Predictions of a model fitted to DFT for possibly hypothetical materials (not first-principles results).

[an ML model of a dielectric-dependent hybrid + spin-orbit coupling] KTa0.25Sb0.75O3/CaZr0.75Ti0.25O3 on SrTiO3(001) (remark: this method failed a lab check): valence band offset of KTa0.25Sb0.75O3 with respect to CaZr0.75Ti0.25O3 = -0.54 eV
[an ML model of a dielectric-dependent hybrid + spin-orbit coupling] La0.5Bi0.5Sc0.25Lu0.75O3/CaZr0.5Ge0.5O3 on KNbO3(001) (remark: this method failed a lab check): valence band offset of La0.5Bi0.5Sc0.25Lu0.75O3 with respect to CaZr0.5Ge0.5O3 = 1.43 eV